A fitted model's guesses.

Within ML-TASK, NaInSe$_2$ in I$\bar{4}$2d is found to have an estimated energy band gap of 2.95 eV. a film of a-Sc$_{0.9}$Y$_{0.1}$O$_{1.5}$ on WSe$_2$ monolayer was studied in ML-r²SCAN with hybrid band edges (remark: a learned potential made the glass; this method failed a lab check), where its electron barrier height equals 2.14 eV. GaAl7Te12 in Pm was studied in ML-r²SCAN+rVV10, where its effective mass of a hole (m*$_h$) equals 0.93 m_e. amorphous Co79W13P8 was studied in ML-r2SCAN (remark: a learned potential made the glass), where its mass density equals 10.56 g cm⁻³. Ba$_2$PdGa$_3$ in Fmmm was studied in ML-r2SCAN, where its bulk modulus equals 43.0 GPa. The N$_{O}$ defect in potassium tetrathionate in Cc was studied in ML-HSE06 (remark: further charges may be stable), where its (−/0) acceptor level above the valence band equals 2.20 eV. Within ML-r2SCAN, Y$_3$Al$_2$Cd$_2$B$_{11}$O$_{26}$ in C2 is found to have an ε(0) of 9.1. Within ML-r²SCAN+U, TaCu2O6 in P1 is found to have a bulk modulus of 92 GPa. CsFeMo2O8 in P-3m1 was studied in ML-r²SCAN+U (remark: without LO-TO splitting), where its highest Γ-point phonon frequency equals 1000 cm⁻¹. Within ML-r²SCAN+rVV10, the neutral V$_{O}$ defect in TiTa$_2$O$_7$ in C2/c (μ_O at the O-rich limit) is found to have an E$_{form}$ of 5.57 eV. Within ML-r2SCAN, a (13$\bar{1}$)-oriented Hg$_8$Pt$_2$Zn surface in Cm is found to have a WF of 4.17 eV. the InAlP$_2$(001)/CuAl$_2$ interface was studied in ML-r2SCAN, where its interfacial energy σ equals 0.70 J/m^2. AlZn$_2$PoTe$_4$PbAu in Pmn2$_1$ (temperature: 300) was studied in ML-r²SCAN+rVV10, where its Tr(κ$_L$)/3 of the isotopically pure material at 300 K (BTE, r2SCAN functional) equals 0.77 W m⁻¹ K⁻¹. Within ML-r²SCAN+rVV10, a (10$\bar{1}$1)-oriented Fr$_2$KSb surface in P6$_3$/mmc is found to have an E$_{surf}$ of 0.26 J/m^2. a Mg(0001)/TaN(001) (rock salt type) stack was studied in ML-r²SCAN+rVV10 (remark: this method failed a lab check), where its ideal work of separation equals 1.56 J/m^2. a (111)-oriented LiTlBi$_2$ surface in P4/mmm was studied in ML-r2SCAN, where its WF equals 3.87 eV.